At the ML-HSE06 + spin-orbit coupling level, the In0.5Al0.4375Ga0.0625As/InAs1−xSbx (x = 0.25) interface, pseudomorphic on GaAs(001) (remark: this method failed a lab check) shows an electron barrier from the first layer into the second of -0.59 eV.